Neural-network predictions for materials that may not exist (not first-principles results)

[ML-r2SCAN+rVV10] As3P2 (P-4m2, #115): bulk modulus K = 31.5 GPa
[ML-r2SCAN] Ag28Ir8Ni21Y14 (P-4m2, #115): bulk modulus K = 122 GPa